Machine-learning estimates, not calculations

Within ML-predicted r2SCAN+rVV10, P63/mmc Ti(0001) on Fd-3m MgCu2(100) is found to have a work of separation of 3.41 J m-2.

a film of cubic CsH(100) on monoclinic InTaO<sub>4</sub>(110) was studied in ML-predicted r2SCAN+rVV10, where its work of separation equals 1.11 J m-2.